Estimated by a model fitted to DFT

We ran estimated r2SCAN+rVV10 on I41md NbP(103) on R-3m RbHoS2(10-14) (remark: this method failed a lab check: work of separation) and found that its work of separation W_sep is 0.6 J/m².